Surrogate-model predictions

Calculations on Si-site Mg with an adjacent Si vacancy in charge state +2 in SiC (3C) with ML-predicted r2SCAN yield a long-range migration barrier of 5.21 eV.
With ML-HSE06, we obtain for Zr migration by the interstitial mechanism in ZnTe (space group F-43m) (zinc-blende, charge +4) a migration barrier of 1.75 eV.
With ML-predicted HSE06, we obtain for C on interstitial sites [+4] in AlN (space group P63mc) (wurtzite) an activation energy for migration of 2.1 eV.